a BiCo gate on amorphous SiO2 was studied in ML-r²SCAN (remark: a learned potential made the glass; this method failed a lab check), where its EWF equals 4.03 eV. Mg3PdCu intermetallic (Cmcm) was studied in ML-r²SCAN, where its ħω_p equals 6.98 eV.